Q: What does ML-r²SCAN give for Ta6Ti6Nb10ZnGa (P21/m, monoclinic)?
A: The lowest of the three principal unscreened plasma energies is 2.83 eV.